Estimates for ideal, clean interfaces

NbIr(101)/ZrGeO4(001)
functional: ML-r2SCAN+rVV10
remark: this method failed a lab check: work of separation
W_sep: 2.1 J/m2

VN(100)/Li3NbO4(100)
functional: ML-r2SCAN+rVV10
remark: this method failed a lab check: work of separation
W_sep: 2.23 J/m2

FeAl3Si2(110)/VTc(110)
functional: ML-r2SCAN+rVV10
W_sep: 3.83 J/m2

Pnma Bi2S3(100) on F-43m GaN(110)
functional: ML-r2SCAN+rVV10
W_sep: 0.54 J/m2

Fe(110)/FeAl6(001)
functional: ML-r2SCAN+rVV10
W_sep: 4.08 J/m2

CoB(210)/TiAl(110)
functional: ML-r2SCAN+rVV10
W_sep: 4.3 J/m2

C2/c BiO2(100) on Pnna SnWO4(010)
functional: ML-r2SCAN+rVV10
W_sep: 2.14 J/m2

Pm-3m YbHg(100) on Fm-3m LaTe(100)
functional: ML-r2SCAN+rVV10
W_sep: 1.23 J/m2

LiPb(01-12)/GaAs(110)
functional: ML-r2SCAN+rVV10
remark: this method failed a lab check: work of separation
W_sep: 0.65 J/m2

Pt(100)/TiSe2(0001)
functional: ML-r2SCAN+rVV10
W_sep: 1.54 J/m2

Pbcn W2C(101) on P-3m1 MgAl2C2(0001)
functional: ML-r2SCAN+rVV10
remark: this method failed a lab check: work of separation
W_sep: 2.88 J/m2

P213 RhSi(110) on P63/mmc Tm(0001)
functional: ML-r2SCAN+rVV10
W_sep: 3.77 J/m2